## interface of BaTiO₃ with PbGe₀.₅Ti₀.₅O₃, coherently strained to (001)-oriented LaGaO₃
an ML model of a dielectric-dependent hybrid + SOC results
remark: this method failed a lab check
barrier height for electrons going from the first layer to the second layer: 0.8 eV

## interface of SrSn₀.₅Hf₀.₅O₃ with LaYO₃, coherently strained to (001)-oriented Sr₀.₅Pb₀.₅HfO₃
an ML model of a dielectric-dependent hybrid + SOC results
remark: this method failed a lab check
barrier height for electrons going from the first layer to the second layer: 0.8 eV

## interface of KNbO₃ with LaSc₀.₇₅Ga₀.₂₅O₃, coherently strained to (001)-oriented KSbO₃
an ML model of a dielectric-dependent hybrid + SOC results
remark: this method failed a lab check
barrier height for electrons going from the first layer to the second layer: 3.4 eV

## interface of CaHfO₃ with SrHf₀.₇₅Zr₀.₂₅O₃, coherently strained to (001)-oriented Ba₀.₅Pb₀.₅TiO₃
an ML model of a dielectric-dependent hybrid + SOC results
remark: this method failed a lab check
barrier height for electrons going from the first layer to the second layer: -0.6 eV

## interface of β-Ga₀.₅Al₁.₅O₃ with β-Ga₀.₇₅Al₁.₂₅O₃, coherently strained to (010)-oriented β-AlIn₀.₂₅Ga₀.₇₅O₃
an ML model of a dielectric-dependent hybrid + SOC results
remark: this method failed a lab check
barrier height for electrons going from the first layer to the second layer: -0.2 eV

## interface of Ba₀.₅Sr₀.₅Zr₀.₇₅Ti₀.₂₅O₃ with PbTi₀.₅Zr₀.₅O₃, coherently strained to (001)-oriented SrTiO₃
an ML model of a dielectric-dependent hybrid + SOC results
remark: this method failed a lab check
barrier height for electrons going from the first layer to the second layer: -0.2 eV

## interface of La₀.₅Y₀.₅Al₀.₂₅Ga₀.₇₅O₃ with KNb₀.₂₅Ta₀.₇₅O₃, coherently strained to (001)-oriented Ba₀.₅Pb₀.₅SnO₃
an ML model of a dielectric-dependent hybrid + SOC results
remark: this method failed a lab check
barrier height for electrons going from the first layer to the second layer: -2.1 eV

## interface of BiSc₀.₅Al₀.₅O₃ with BaGe₀.₇₅Hf₀.₂₅O₃, coherently strained to (001)-oriented SrZrO₃
an ML model of a dielectric-dependent hybrid + SOC results
remark: this method failed a lab check
barrier height for electrons going from the first layer to the second layer: -0.6 eV

## interface of Sr₀.₅Pb₀.₅Sn₀.₇₅Ti₀.₂₅O₃ with LaSc₀.₇₅Al₀.₂₅O₃, coherently strained to (001)-oriented K₀.₅Ag₀.₅TaO₃
an ML model of a dielectric-dependent hybrid + SOC results
remark: this method failed a lab check
barrier height for electrons going from the first layer to the second layer: 1.7 eV

## interface of NaSbO₃ with LaScO₃, coherently strained to (001)-oriented Ca₀.₅Pb₀.₅HfO₃
an ML model of a dielectric-dependent hybrid + SOC results
remark: this method failed a lab check
barrier height for electrons going from the first layer to the second layer: 3.9 eV

## Ca0.5Pb0.5Zr0.75Sn0.25O3/Ba0.5Sr0.5HfO3 on Ba0.5Sr0.5Hf0.25Sn0.75O3(001)
an ML model of a dielectric-dependent hybrid + SOC results
remark: this method failed a lab check
barrier height for electrons going from the first layer to the second layer: 0.2 eV

## interface of β-Al₁.₂₅In₀.₂₅Ga₀.₅O₃ with β-AlGa₀.₇₅In₀.₂₅O₃, coherently strained to (001)-oriented β-Al₁.₂₅In₀.₂₅Ga₀.₅O₃
an ML model of a dielectric-dependent hybrid + SOC results
remark: this method failed a lab check
barrier height for electrons going from the first layer to the second layer: -0.1 eV